Within ML-r2SCAN+rVV10, an orthorhombic K₂SO₄(001)/cubic MnSe(100) stack (remark: this method failed a lab check) is found to have a work of separation of 0.37 J/m².
a rhombohedral Bi₂Te₂Se(0001)/cubic Si(110) stack, lattice match 2 was studied in ML-r2SCAN+rVV10 (remark: this method failed a lab check), where its work of separation equals 0.67 J/m².
Within ML-r2SCAN+rVV10, a rhombohedral Bi₂GeTe₄(0001)/rhombohedral Ca₂AsI(0001) stack (remark: this method failed a lab check) is found to have a work of separation of 0.15 J/m².
Within ML-r2SCAN+rVV10, Fm-3m NdS(100) on Pm-3m ZrRh3(100), fit 2 (remark: this method failed a lab check) is found to have a work of separation of 2.85 J/m².
a trigonal Ti₆O(0001)/tetragonal Sr₂TiO₄(001) stack was studied in ML-r2SCAN+rVV10 (remark: this method failed a lab check), where its work of separation equals 1.85 J/m².
Within ML-r2SCAN+rVV10, an orthorhombic CdP₂(100)/orthorhombic BaCO₃(100) stack (remark: this method failed a lab check) is found to have a work of separation of 0.56 J/m².
Within ML-r2SCAN+rVV10, a tetragonal InGaP₂(100) [zincblende (110)]/monoclinic HfS₃(001) stack (remark: this method failed a lab check) is found to have a work of separation of 0.25 J/m².
a monoclinic MgGeO₃(110)/zinc-blende BN(100) stack was studied in ML-r2SCAN+rVV10 (remark: this method failed a lab check), where its work of separation equals 2.02 J/m².